Compound; Space group; Functional; Spin-orbit-corrected formation energy per atom [eV atom⁻¹]
Sc2Bi3Mo10Rh9; Pm-3m; ML-r2SCAN; -0.17